ML estimates for possibly hypothetical materials (not calculations)

Q: What does ML-r²SCAN shifted to the HSE06 gap give for AgNpF6 [R3m]?
A: The refractive index n (λ → ∞) is 1.70.